Estimated by a model fitted to DFT

K₂Se₃(110)/BaSnF₆(11-20) interface / ML-estimated r²SCAN+rVV10 / work of separation: 0.3 J/m^2